Learned estimates of DFT results (not simulated directly).

the hexagonal CuScO$_{2}$ (10-10)/orthorhombic AlGaN$_{2}$ (010) [wurtzite (10-10)] heterojunction was studied in ML-r2SCAN+rVV10 with HSE06 band edges, where its VBO (CuScO$_{2}$ relative to AlGaN$_{2}$) equals 0.77 eV.